Machine-learning estimates, not calculations

crystal & symmetry & case & method & remark & result \\
\hline
β-Si3N4 & - & As in place of one Si atom paired with Nb replacing a Si atom & ML-HSE06 & shallow levels aren't counted & +2/+1 level relative to the VBM 2.45 eV \\
3C-SiC & - & nearest-neighbor pair of an O_C substitution and chlorine substituting for carbon & ML-HSE06 & - & binding energy (positive if they attract) (Cl_C(+1) + O_C(+1) → Cl_C–O_C(+2)) 0.64 eV \\
cubic CaF2 & - & B_Ca-O_i pair & ML-predicted HSE06 & shallow levels aren't counted & transition level for +2/+1 relative to the VBM 1.21 eV \\
BAs & F-43m & Ge migration by the interstitial mechanism, zinc-blende, charge -2 & ML-predicted r2SCAN & - & migration barrier 1.7 eV \\